Note: every value here is a machine-learned estimate of the named method's result; none was calculated or measured. Some random noise has been added.

The ML-r2SCAN interface segregation energy (referenced to the dopant inside the semiconductor, negative if the best interface site attracts it) for one Zr atom in an interstitial position sitting between the NiGe (MnP type) film and the Ge(111) surface (remark: an idealized interface) is -2.7 eV.
Method: ML-r2SCAN; property: interface segregation energy; structure: a single Te atom replacing Si at the interface of PdSi on Si(110) (remark: an idealized interface); value: -1.8 eV.
At the ML-r2SCAN level, the segregation energy (energy change on moving the dopant from inside the semiconductor to its most stable interface site) for N at an interstitial site at the buried interface of amorphous CaO-covered Si(001) (remark: an idealized interface; a learned potential made the glass) is about -1.8 eV.
The dopant segregation energy (best interface site relative to the semiconductor interior, negative if the interface is preferred) obtained with ML-r2SCAN for interstitial S placed at the RhIn-on-Si(001) interface (remark: an idealized interface) is -2.86 eV.
